Surrogate-model predictions

Calculations on the Co_i-N_i pair in o-HfO2 (Pca21) with estimated HSE06 (remark: shallow levels aren't counted) yield a +3/+2 ionization level above the VBM of 1.99 eV.
With ML-HSE06, we obtain for the P_C-Cl_i complex in C (Fd-3m) a neutral-state association energy of 1.9 eV.
With ML-predicted HSE06, we obtain for a nearest-neighbor pair of a Ti_Ga substitution and Mo at a Ga site in β-Ga2O3 a binding energy (positive if they attract) (Fermi level at mid-gap) of -0.32 eV.
Calculations on the C_La-O_La complex in rhombohedral LaAlO3 (R-3c) with ML-estimated HSE06 (remark: shallow levels aren't counted) yield a transition level above valence band (-6/-8) of 5.14 eV.
Calculations on the C_Ga substitutional defect in the first coordination shell of a single Sr atom replacing Ga in cubic GaAs with ML-predicted HSE06 yield a binding energy (positive if they attract) (Fermi level at the valence band's top) of 0.85 eV.
With ML-estimated r2SCAN, we obtain for Ru migration by the interstitial mechanism in Ge (Fd-3m) (diamond-cubic, charge +1) a rate-limiting migration barrier of 0.58 eV.
With surrogate HSE06, we obtain for the Mn_Si-Te_N pair in orthorhombic Si2N2O (remark: shallow levels aren't counted) a ε(-1/-2) referenced to the valence band edge of 6.21 eV.
Calculations on a lanthanum atom occupying an aluminum site paired with lithium replacing an aluminum atom in wurtzite AlN (P63mc) with ML-HSE06 yield a complex binding energy for total charge -1 of 0.54 eV.
With surrogate HSE06, we obtain for the 1NN complex of the Sb_In substitutional defect with interstitial Ni in bixbyite In2O3 a fixed-charge binding energy (q = +4) of -1.54 eV.
Calculations on the Mg_Ge substitutional defect next to an extra Ni atom between lattice sites in SiGe, ordered as zinc blende (the real alloy is random) with ML-estimated HSE06 yield a binding energy (positive if they attract) (Fermi level at the conduction band's bottom) of 0.4 eV.
With surrogate HSE06, we obtain for As replacing an O atom paired with Br in place of one O atom in A-type La2O3 (remark: shallow levels aren't counted) a transition level for +2/+1 relative to the VBM of 2.5 eV.
With ML-estimated HSE06, we obtain for gallium on the phosphorus site next to a lithium interstitial in zinc-blende InP (remark: shallow levels aren't counted) a +1/0 level below the conduction band minimum of 0.8 eV.
With ML-estimated HSE06, we obtain for Re at a site normally held by Ga as a nearest neighbour of Ca occupying one Ga site in wurtzite GaN a Fermi-level-dependent binding energy at the conduction band's bottom of 0.1 eV.
With ML-predicted HSE06, we obtain for the C_Si substitutional defect immediately neighbouring the Co_i defect in silicon (remark: shallow levels aren't counted) a depth of the +1/0 level below the CBM of 0.24 eV.
Calculations on the Sn_Mo-Sr_Mo complex in 2H-MoS2 with surrogate HSE06 yield an energy released by the reaction Sn_Mo(-1) + Sr_Mo(-1) → Sn_Mo–Sr_Mo(-2) of 0.51 eV.
With ML-r2SCAN, we obtain for mobile interstitial Cr [+4] in SnO2 (P42/mnm) (rutile) a long-range migration barrier of 1.21 eV.
With estimated HSE06, we obtain for one Si atom in place of a host Zr atom directly beside Ba substituting for Zr in monoclinic ZrO2 (P21/c) a binding energy when E_F lies at the conduction band's bottom of 0.34 eV.
With surrogate HSE06, we obtain for Re on Hf's site next to Y on Zr's site in HfZrO4 (Pc) (an ordered alloy) a binding energy for all-neutral constituents of 3.41 eV.
Calculations on one Mo atom in place of a host Al atom as a nearest neighbour of interstitial Cu in alpha-Al2O3 (R-3c) with ML-estimated HSE06 yield a pair binding energy at total charge +3 of -0.43 eV.
With ML-estimated HSE06, we obtain for Cl on C's site next to Sc on Si's site in 3C-SiC a fixed-charge binding energy for Cl_C(+3) + Sc_Si(-1) → Cl_C–Sc_Si(+2) of 2.37 eV.
With ML-predicted HSE06, we obtain for Sc on Ti's site next to interstitial C in anatase TiO2 a binding energy (positive if they attract) (between neutral defects) of 3.02 eV.
With ML-HSE06, we obtain for the Li_Si-K_i pair in α-quartz SiO2 a binding energy (positive if they attract) (Li_Si(-2) + K_i(+1) → Li_Si–K_i(-1)) of 3.29 eV.
With ML-predicted HSE06, we obtain for Ni in interstitial configuration, q = 0 in SrTiO3 (tetragonal) a migration energy of 1.05 eV.
With ML-predicted HSE06, we obtain for a complex of the Be-on-Zn substitution and Ta at a site normally held by Zn at nearest-neighbour separation in wurtzite ZnO a binding energy evaluated at the conduction band's bottom of 0.15 eV.